| Formula | Space group | System | Theory | Remark | Result |
|---|---|---|---|---|---|
| AlN (aluminum nitride) | P6<sub>3</sub>mc | oxygen-for-nitrogen substitution | ML-PBE0 | further charges may be stable | (0/+1) charge transition level above the VBM 5.46 eV |
| amorphous Ba50Hf35Zr15 oxynitride with 25% N | - | - | ML-DFT (r2SCAN) | a learned potential made the glass | DC dielectric constant 16.6 |
| Sn3Ge3Se2O4 | C2/m | - | ML-DD-RSH-CAM with spin-orbit coupling | - | estimated band gap E<sub>g</sub> 1.35 eV |
| BaSrLiIn | C2/m | - | ML-DFT (r2SCAN) | - | estimated band gap E<sub>g</sub> 0.00 eV |
| Sc<sub>7</sub>Ti<sub>7</sub>B<sub>2</sub>N<sub>12</sub> | P3m1 | - | ML-r²SCAN, quasi-harmonic to first order | - | r²SCAN orientation-averaged coefficient of linear thermal expansion at 300 K 7.2 10⁻⁶/K |
| ordered NaLiPS<sub>3</sub> | C2/m | - | ML-DFT (r2SCAN) | - | hole effective mass 1.55 m_e |
| SrCoB<sub>12</sub>C<sub>4</sub> | Cm | - | ML-DFT (r2SCAN) | - | estimated band gap E<sub>g</sub> 0.00 eV |
| PbSi2O5 | P21/c | (100) surface, from the bulk band edges | ML-hybrid DFT (HSE06) | - | valence band maximum below the vacuum level 6.36 eV |
| RuIr<sub>5</sub>(0 1 0) surface | Cmmm | - | ML-DFT (r2SCAN) | - | DFT-r2SCAN NH<sub>3</sub> adsorption energy -1.27 eV |
| cobalt disilicide (110)/single-layer hafnium disulfide contact | - | - | ML-r²SCAN+rVV10 | - | unrelaxed work of adhesion 0.53 J/m^2 |
| AsSe glass | - | - | an ML model of a learned potential | - | specific mass 4.28 g/cc |
| melt-quenched amorphous 77.8SiO2·8.1La2O3·14.1WO3 | - | - | ML-r²SCAN with HSE06's shift | a learned potential made the glass; this method failed a lab check | estimated optical band gap E<sub>g</sub> from the Tauc plot 4.88 eV |